These calculated values have been blurred a little, so none is exact

Q: What does approximate HSE give for P interstitial migration in hexagonal boron nitride in #194 (q=+1, unpaired electrons: 2)?
A: The migration barrier within the (0 0 1) plane is 0.13 eV.

Task: estimate the approximate HSE result for a W–Al defect pair (WHf–AlZr) in HZO in #7 (long-range-ordered alloy).
Answer: association energy for Fermi energy at mid-gap (positive means attraction) 0.59 eV

Task: estimate the approximate HSE result for As on the N site (AsN) in aluminum nitride (remark: As_N can rearrange into a lower defect).
Answer: trap level Et − Ev (+3/+2) 0.42 eV

Task: estimate the approximate HSE result for a vacancy–Zr defect pair (VO–ZrY) in cubic yttria in #206.
Answer: trap level Et − Ev (+1/0) 4.87 eV